Surrogate-model predictions

polar orthorhombic HfO2, Ta atom occupying a Hf site next to W at a Hf site
functional: surrogate HSE06
remark: shallow levels aren't counted
CBM-referenced depth of ε(0/-1): 1.35 eV

θ-Al2O3, nearest-neighbour pair of F substituting for O and Zr on the Al sublattice
functional: estimated HSE06
remark: shallow levels aren't counted
ε(+1/0) measured down from the conduction band edge: 1.69 eV